# Properties predicted by machine learning for materials that may not exist (not simulated directly)

Within ML-r2SCAN+U, GdK4Np3O12 in C2/m, #12 is found to have a shear elastic modulus of 47.6 GPa.